Rough figures, taken from calculations and perturbed at random

* α-alumina, substitutional C on the Al site next to substitutional Ga on the Al site: approximate HSE triple donor level (3+/2+) above Ev 0.53 eV
* magnesium oxide, substitutional Ga on the Mg site next to substitutional Ti on the Mg site: approximate HSE triple donor level (3+/2+) above Ev 2.34 eV
* ordered Hf₀.₅Zr₀.₅O₂ (space group Pc, no. 7), substitutional Si on the Hf site next to substitutional Ta on the Hf site, atomically ordered alloy: approximate HSE transition level (1+/1-) above Ev 5.36 eV
* monoclinic HfO2 (space group P21/c), Ba on Hf's site next to N on O's site: approximate HSE transition level (1-/3-) above Ev 3.12 eV
* zirconium silicate (space group I4₁/amd, no. 141), substitutional F on the O site next to a Si vacancy: approximate HSE (remark: F_O–v_Si(+1) can rearrange into a lower defect; the host may rearrange around F_O–v_Si(+1); F_O–v_Si can rearrange into a lower defect) donor level (1+/0) above Ev 1.92 eV
* monoclinic ZrO2 (space group P21/c), Ti on Zr's site next to Y on Zr's site: approximate HSE double acceptor level (1-/2-) above Ev 4.45 eV
* 4H-silicon carbide, substitutional Ga on the Si site next to a F interstitial: approximate HSE (remark: at or just beyond a band edge in HSE06) donor level (1+/0) above Ev -0.41 eV
* rhombohedral lanthanum aluminate (space group R-3c, no. 167), substitutional F on the O site next to a La vacancy: approximate HSE donor level (1+/0) above Ev 0.54 eV
* gallium nitride, substitutional Fe on the Ga site next to substitutional Mg on the Ga site: approximate HSE acceptor ionization energy (0/1-) 0.7 eV
* IGZO (space group P2/m, no. 10), substitutional N on the O site next to substitutional W on the In site, atomically ordered alloy: approximate HSE (remark: N_O–W_In(+7) has rearranged away from the named sites; N_O–W_In(+7) may not be converged; N_O–W_In(+5) is lower with its parts further apart; the host may rearrange around N_O–W_In(+5); N_O–W_In(+5) may not be converged) transition level (7+/5+) above Ev 0.32 eV
* wurtzite BeO (space group P63mc), vacancy of Be next to a vacancy of O: approximate HSE double acceptor level (1-/2-) above Ev 6.53 eV
* BN (space group F-43m), C on N's site next to Mg on B's site: approximate HSE acceptor ionization energy (0/1-) 1.63 eV
* α-quartz silica (space group P3₂21, no. 154), substitutional B on the Si site next to substitutional C on the O site: approximate HSE acceptor ionization energy (0/1-) 5.34 eV
* monoclinic gallium oxide, substitutional Hf on the Ga site next to substitutional Sn on the Ga site: approximate HSE (remark: at or just beyond a band edge in HSE06) transition level (2+/0) above Ev 4.27 eV
* α-quartz germanium dioxide (space group P3₁21, no. 152), substitutional Hf on the Ge site next to an O vacancy: approximate HSE transition level (2+/0) above Ev 3.14 eV
* aluminum nitride, substitutional Si on the Al site next to substitutional Si on the Al site: approximate HSE transition level (2+/0) above Ev 5.1 eV
* indium phosphide, substitutional Be on the In site next to P on the In site: approximate HSE donor level (1+/0) above Ev 0.94 eV
* CuAu-type In₀.₅Ga₀.₅As, substitutional Be on the Ga site next to a Ga vacancy, atomically ordered alloy: approximate HSE (remark: Be_Ga–v_Ga(-1) can rearrange into a lower defect; Be_Ga–v_Ga can rearrange into a lower defect) double acceptor level (1-/2-) above Ev 0.3 eV
* rutile tin dioxide (space group P4₂/mnm, no. 136), substitutional Ta on the Sn site next to a Sn vacancy: approximate HSE (remark: the host may rearrange around Ta_Sn–v_Sn(0); Ta_Sn–v_Sn can rearrange into a lower defect) transition level (0/2-) above Ev 1.87 eV
* diamond-cubic Ge (space group Fd-3m), Ga on Ge's site next to Ga on Ge's site: approximate HSE (remark: Ga_Ge–Ga_Ge(-1) may not be converged) double acceptor level (1-/2-) above Ev 0.38 eV
* hafnium silicate (space group I4₁/amd, no. 141), substitutional Ti on the Hf site next to an O vacancy: approximate HSE double donor level (2+/1+) above Ev 2.92 eV
* cubic yttrium oxide (space group Ia-3, no. 206), substitutional F on the O site next to an Y vacancy: approximate HSE (remark: the host may rearrange around F_O–v_Y(+1)) transition level (1+/2-) above Ev 2.51 eV
* silicon, Pt at a substitutional site next to Zn at a substitutional site: approximate HSE acceptor ionization energy (0/1-) 1.09 eV
* gallium arsenide, substitutional Si on the Ga site next to a H interstitial: approximate HSE transition level (2+/0) above Ev 0.56 eV
* beta-silicon nitride, substitutional C on the Si site next to substitutional Ti on the Si site: approximate HSE acceptor ionization energy (0/1-) 3.16 eV
* zinc-blende SiGe (space group F-43m), B on Si's site next to a vacancy of Ge, an ordered alloy: approximate HSE (remark: B_Si–v_Ge(0) can rearrange into a lower defect; B_Si–v_Ge(-1) can rearrange into a lower defect) acceptor ionization energy (0/1-) 0.72 eV
* 2H-MoS2 (space group P63/mmc), N on S's site next to a vacancy of S: approximate HSE (remark: N_S–v_S(-2) has its parts in two layers; at or just beyond a band edge in HSE06) double acceptor level (1-/2-) above Ev 1.5 eV
* hexagonal lanthanum oxide (space group P-3m1, no. 164), substitutional F on the O site next to substitutional Y on the La site: approximate HSE transition level (1+/1-) above Ev 5.24 eV
* calcium fluoride (space group Fm-3m, no. 225), substitutional Na on the Ca site next to interstitial F: approximate HSE acceptor ionization energy (0/1-) 1.78 eV
* tetragonal strontium titanate (space group I4/mcm, no. 140), substitutional Al on the Ti site next to substitutional Na on the Sr site: approximate HSE (remark: sensitive to the host's soft mode; the perfect host can distort, which the reference lacks; the host may rearrange around Al_Ti–Na_Sr(0)) transition level (0/2-) above Ev 0.5 eV